At the ML-r²SCAN+rVV10 level, the Nb (110)/rutile-type GeO2 (110) interface (remark: this method failed a lab check) shows a work of separation of 2.71 J/m².
At the ML-r²SCAN+rVV10 level, the Hf (0001)/GaPO4 (01−12) interface (remark: this method failed a lab check) shows a work of separation of 2.80 J/m².